A fitted model's guesses:

Zn3BN3 (P63/mmc), N on B's site by ML-DD-RSH-CAM (remark: further charges may be stable) -> ε(1-/0) − E_v 2.36 eV
BaNbAgBiO2F8(1 2 -1) slab (P2_1/m), from the bulk band edges by ML-HSE06 -> IP 8.27 eV
Cu (Fm-3m), dilute Sb solute by ML-r2SCAN -> dissolution energy from the elemental solute 0.85 eV
ordered BeGeAs1.5P0.5 (C2), Ga_Ge, growth conditions most conducive to defect formation by ML-r2SCAN with HSE06 band edges (remark: further charges may be stable) -> formation energy ΔE_f with the Fermi level at the center of the bandgap -0.05 eV
antifluorite sodium oxide, Zn_Na by ML-HSE06 (remark: further charges may be stable) -> ε(0/1+) − E_v 3.50 eV
a-S-Li-Te (31 at.% Li and 26 at.% Te, balance S) by ML-r2SCAN with HSE06's shift (remark: a learned potential made the glass; this method failed a lab check) -> predicted optical gap E_opt from Tauc extrapolation 1.41 eV
BiAgPdSe3 (P2_12_12_1), Bi_Pd by ML-DD-RSH-CAM (remark: further charges may be stable) -> ε(1-/0) − E_v 0.81 eV
Ti3NbWMoSi2N4 (Amm2) by ML-r2SCAN -> predicted band gap 0.00 eV
Y2UAl3ZnGa4Sn3 (P1) by ML-r2SCAN -> Drude plasma frequency 3.52 eV
Ba16Ca3La6AsIr3O33 (P-1) by ML-PBEsol+U (remark: without LO-TO splitting) -> highest optical phonon frequency at Γ 626 1/cm
KGd(CrO4)2 (C2/m) by ML-HSE06 -> predicted band gap 3.83 eV
SrCu2Bi2O (P4/mmm) by ML-PBEsol -> rigidity modulus 19.2 GPa
1L-PtSe2/Ga(010) by ML-r2SCAN+rVV10 -> work of adhesion W_adh for rigid separation 0.87 J/m²
AuSi (Pnma), interchange of one Au atom and one Si atom, charge: 0 by ML-r2SCAN -> swap energy ΔE_swap for two nearby atoms 1.19 eV
cubic CaSe(100)/cubic C(111) stack by ML-r2SCAN+rVV10 with HSE06 band edges -> valence-band edge of CaSe above that of C -0.24 eV
RhTe2 (rhodium ditelluride) (P2_1/c), interchange of one Te atom and one Rh atom, charge: 0 by ML-r2SCAN -> swap energy ΔE_swap for two nearby atoms 3.74 eV